Estimated by a model fitted to DFT

At the estimated r2SCAN+rVV10 level, a fcc Au(111)/rhombohedral RbSmSe2(0001) junction (remark: this method failed a lab check: work of separation) shows a work of separation (WoS) of 0.43 J/m2.

According to estimated r2SCAN+rVV10, a hexagonal La(0001)/fcc Rh(110) junction has a work of separation (WoS) of 4.58 J/m2.

At the estimated r2SCAN+rVV10 level, the interface between W(110) and TiSi-terminated Mn5Si3-type Ti5Si3(0001) (remark: this method has passed no lab check, and failed one on pairs that react) shows an interfacial cleavage energy of 4.67 J/m2.

According to estimated r2SCAN+rVV10, a tetragonal FePt(101)/trigonal Li2CeN2(0001) junction (remark: this method failed a lab check: work of separation) has a work of separation (WoS) of 1.12 J/m2.

According to estimated r2SCAN+rVV10, a tetragonal Sn(110)/orthorhombic FeAl6(100) junction has a work of separation (WoS) of 1.48 J/m2.

According to estimated r2SCAN+rVV10, the interface between Ca(111) and Mo-terminated A15-type Mo3Si(001) (remark: this method has passed no lab check, and failed one on pairs that react) has an interfacial cleavage energy of 2.21 J/m2.

According to estimated r2SCAN+rVV10, a cubic InP(100)/triclinic Nb2Se9(010) junction has a work of separation (WoS) of 1.16 J/m2.

According to estimated r2SCAN+rVV10, an orthorhombic MoP2(010)/tetragonal Pd4S(100) junction has a work of separation (WoS) of 3.06 J/m2.

According to estimated r2SCAN+rVV10, a NiAs-type RhTe(10-10)/hexagonal Sc5Si3(10-10) junction has a work of separation (WoS) of 2.49 J/m2.

At the estimated r2SCAN+rVV10 level, a hcp Os(10-11)/α-B6O(01-12) junction (remark: this method failed a lab check: work of separation) shows a work of separation (WoS) of 4.14 J/m2.

At the estimated r2SCAN+rVV10 level, a tetragonal Mo5Si3(101)/monoclinic Te2O5(001) junction (remark: this method failed a lab check: work of separation) shows a work of separation (WoS) of 2.36 J/m2.

According to estimated r2SCAN+rVV10, a SiO2(001) [P43212]/pyrochlore La2Sn2O7(100) junction has a work of separation (WoS) of 2.97 J/m2.

At the estimated r2SCAN+rVV10 level, P-3m1 HfTe2(0001) on Pnma Nb2C(100) shows a work of separation (WoS) of 1.66 J/m2.

According to estimated r2SCAN+rVV10, a tetragonal VNi3(001)/α-Cr2O3(0001) junction (remark: this method failed a lab check: work of separation) has a work of separation (WoS) of 2.86 J/m2.

According to estimated r2SCAN+rVV10, Pd(111) on Ta-ended TaN(10−12) (tungsten carbide structure) (remark: this method has passed no lab check, and failed one on pairs that react) has an interfacial cleavage energy of 4.86 J/m2.

According to estimated r2SCAN+rVV10, a fcc Pt(110)/cubic Ge(100) junction (remark: this method failed a lab check: work of separation) has a work of separation (WoS) of 4.43 J/m2.

At the estimated r2SCAN+rVV10 level, Cmce Ta3I7(001) on Pn-3m Ag2O(100) shows a work of separation (WoS) of 0.53 J/m2.

According to estimated r2SCAN+rVV10, a tetragonal YB4(100)/hexagonal Tm(0001) junction has a work of separation (WoS) of 3.14 J/m2.

According to estimated r2SCAN+rVV10, a fcc Rh(111)/phase III KNO3(11-20) junction (remark: this method failed a lab check: work of separation) has a work of separation (WoS) of 0.69 J/m2.

According to estimated r2SCAN+rVV10, a trigonal Ni2In3(10-10)/rhombohedral RbSmS2(10-14) junction (remark: this method failed a lab check: work of separation) has a work of separation (WoS) of 1.01 J/m2.

At the estimated r2SCAN+rVV10 level, a cubic PtP2(100)/orthorhombic BaGeO3(001) junction shows a work of separation (WoS) of 0.95 J/m2.

According to estimated r2SCAN+rVV10, a monoclinic SrBi2O4(100)/chalcopyrite ZnSnSb2(110) junction has a work of separation (WoS) of 0.4 J/m2.

According to estimated r2SCAN+rVV10, a cubic ZrB12(100)/monoclinic Ta6S(10-1) junction has a work of separation (WoS) of 4.36 J/m2.

At the estimated r2SCAN+rVV10 level, the interface between CoAl(110) and andalusite-type Al2SiO5(101) (remark: this method failed a lab check: a work of adhesion's change between two substrates) shows an interfacial cleavage energy of 0.96 J/m2.